Properties predicted by machine learning for known or invented materials (not calculations).

When VPd3/ZnO(10-10) is calculated with ML-r²SCAN with HSE06 band edges (remark: this method failed a lab check), the electron Schottky barrier is -0.13 eV.
When Mo/AlN(000-1) is calculated with ML-r²SCAN with HSE06 band edges (remark: this method failed a lab check), the electron Schottky barrier is 2.49 eV.